# Estimates from a network trained on simulations for materials that may not exist

formula	symmetry	theory	rms electron group velocity at EF [×10⁵ m/s]
Sc4N2AsS	P-6m2	ML-DFT (r2SCAN)	4.6